Estimated by a model fitted to DFT

Task: estimate the surrogate r2SCAN+rVV10 result for Cs2TeCl6(100) [Fm-3m] with a GeO2(10-11) [P3_121] overlayer.
Answer: interfacial work of separation 0.3 J m⁻²

Task: estimate the surrogate r2SCAN+rVV10 result for Na(110) [Im-3m] with a ZrN(100) [Fm-3m] overlayer.
Answer: interfacial work of separation 0.6 J m⁻²

Q: What does surrogate r2SCAN+rVV10 give for CaGe2O5(10-1) [P-1] with a Cu(100) [Fm-3m] overlayer (remark: this method failed a lab check: work of separation)?
A: The interfacial work of separation is 1.5 J m⁻².

Q: What does surrogate r2SCAN+rVV10 give for NaInSe2(11-20) [R-3m] with a CuInSe2(110) [I-42d] overlayer?
A: The interfacial work of separation is 0.8 J m⁻².

Q: What does surrogate r2SCAN+rVV10 give for InPO4(001) [Cmcm] with a LiPd(10-10) [P-6m2] overlayer (remark: this method failed a lab check: work of separation)?
A: The interfacial work of separation is 1.8 J m⁻².

Q: What does surrogate r2SCAN+rVV10 give for Si3N4(0001) [P6_3/m] with a WB2(0001) [P6_3/mmc] overlayer (remark: this method failed a lab check: work of separation)?
A: The interfacial work of separation is 3.8 J m⁻².

Q: What does surrogate r2SCAN+rVV10 give for CsPbBr3(010) [Pnma] with a Co2FeAl(110) [Fm-3m] overlayer (remark: this method failed a lab check: work of separation)?
A: The interfacial work of separation is 1 J m⁻².

Task: estimate the surrogate r2SCAN+rVV10 result for BaSb2O6(10-12) [P-31m] with a LaCuO3(01-12) [R-3c] overlayer (remark: this method failed a lab check: work of separation).
Answer: interfacial work of separation 1.5 J m⁻²

Q: What does surrogate r2SCAN+rVV10 give for Ag4SiO4(101) [P4_2/n] with a Sb(0001) [R-3m] overlayer (remark: this method failed a lab check: work of separation)?
A: The interfacial work of separation is 1 J m⁻².

Task: estimate the surrogate r2SCAN+rVV10 result for P6/mmm YCu5(0001) on R-3 NiTiO3(0001) (remark: this method failed a lab check: work of separation).
Answer: interfacial work of separation 2.4 J m⁻²

Task: estimate the surrogate r2SCAN+rVV10 result for ZrSe2(0001) [P-3m1] with a La2SiO5(010) [P2_1/c] overlayer.
Answer: interfacial work of separation 0.4 J m⁻²

Task: estimate the surrogate r2SCAN+rVV10 result for Gd2Ti2O7(110) [Fd-3m] with a TlInTe2(110) [I4/mcm] overlayer.
Answer: interfacial work of separation 0.4 J m⁻²

Task: estimate the surrogate r2SCAN+rVV10 result for ZrRh3(110) [Pm-3m] with a LaPb3(110) [Pm-3m] overlayer.
Answer: interfacial work of separation 3.1 J m⁻²

Q: What does surrogate r2SCAN+rVV10 give for the interface between Cd(0001) and WB(112) (α-MoB structure) (remark: this method has passed no lab check, and failed one on pairs that react)?
A: The interfacial work of separation is 1.7 J m⁻².

Q: What does surrogate r2SCAN+rVV10 give for FeAs2(010) [Pnnm] with an InNbO4(110) [P2/c] overlayer?
A: The interfacial work of separation is 1.1 J m⁻².

Q: What does surrogate r2SCAN+rVV10 give for AlGaN2(100) [Pmc2_1] [wurtzite (11-20)] with a Nb4AlC3(0001) [P6_3/mmc] overlayer (remark: this method failed a lab check: work of separation)?
A: The interfacial work of separation is 3 J m⁻².

Task: estimate the surrogate r2SCAN+rVV10 result for the interface between Pt(111) and B-terminated VB2(0001) (aluminium diboride structure) (remark: this method has passed no lab check, and failed one on pairs that react).
Answer: interfacial work of separation 3.8 J m⁻²

Task: estimate the surrogate r2SCAN+rVV10 result for I41/amd WB(001) on F-43m InAs(100) (remark: this method failed a lab check: work of separation).
Answer: interfacial work of separation 2.1 J m⁻²

Q: What does surrogate r2SCAN+rVV10 give for I4/mmm TiAl3(001) on I41/amd Mo2N(001)?
A: The interfacial work of separation is 3.7 J m⁻².

Q: What does surrogate r2SCAN+rVV10 give for CoPt(001) [P4/mmm] with a CaTi2O4(001) [Cmcm] overlayer?
A: The interfacial work of separation is 2.8 J m⁻².

Q: What does surrogate r2SCAN+rVV10 give for TiW(111) [Fd-3m] [bcc (111)] with a Hf5Si3(0001) [P6_3/mcm] overlayer?
A: The interfacial work of separation is 5.1 J m⁻².

Q: What does surrogate r2SCAN+rVV10 give for KO(111) [Cmce] with a CuAu3(100) [Pm-3m] overlayer (remark: this method failed a lab check: work of separation)?
A: The interfacial work of separation is 0.6 J m⁻².

Task: estimate the surrogate r2SCAN+rVV10 result for Na2S(111) [Fm-3m] with a GaAs(111)B [F-43m] overlayer.
Answer: interfacial work of separation 0.8 J m⁻²

Q: What does surrogate r2SCAN+rVV10 give for Ga2AsP(100) [P-4m2] [zincblende (110)] with a ScPd3(100) [Pm-3m] overlayer (remark: this method failed a lab check: work of separation)?
A: The interfacial work of separation is 2.2 J m⁻².

Task: estimate the surrogate r2SCAN+rVV10 result for Pnnm CuSe2(010) on I4/mmm WSi2(101).
Answer: interfacial work of separation 1.5 J m⁻²

Q: What does surrogate r2SCAN+rVV10 give for I4/mmm Gd2BiO2(101) on P-1 CaGe2O5(010) (remark: this method failed a lab check: work of separation)?
A: The interfacial work of separation is 1.1 J m⁻².

Q: What does surrogate r2SCAN+rVV10 give for AlSb(110) [F-43m] with a Cu2GeTe3(121) [Imm2] overlayer (remark: this method failed a lab check: work of separation)?
A: The interfacial work of separation is 0.8 J m⁻².

Q: What does surrogate r2SCAN+rVV10 give for Ni3S2(01-12) [R32] with a Hf5Si3(10-10) [P6_3/mcm] overlayer?
A: The interfacial work of separation is 4.1 J m⁻².

Task: estimate the surrogate r2SCAN+rVV10 result for Fd-3m ZrW2(100) on P6/mmm LaCu2(10-11).
Answer: interfacial work of separation 3.4 J m⁻²

Q: What does surrogate r2SCAN+rVV10 give for Fm-3m HoS(100) on P4/mbm V3B2(100)?
A: The interfacial work of separation is 2.4 J m⁻².

Task: estimate the surrogate r2SCAN+rVV10 result for TaSb2(20-1) [C2/m] with a VTc(110) [Pm-3m] overlayer.
Answer: interfacial work of separation 2.9 J m⁻²

Task: estimate the surrogate r2SCAN+rVV10 result for SrPd2(111) [Fd-3m] with a FeAl3Si2(110) [Pbcn] overlayer.
Answer: interfacial work of separation 2.2 J m⁻²